Predictions of a model fitted to DFT for materials that may not exist:

Ag4SeO4(SO4) (space group P21/c) by ML-DFT (r2SCAN) -> V/N 14 Å³/atom
La2Rh3GaBi4 (space group P-4m2) by ML-DFT (r2SCAN) -> V/N 24 Å³/atom
Tl3Pb2PaS6 (space group Pm) by ML-r2SCAN+rVV10 -> V/N 27 Å³/atom
BaNaSF (space group P4/nmm) by ML-r2SCAN+rVV10 -> V/N 22 Å³/atom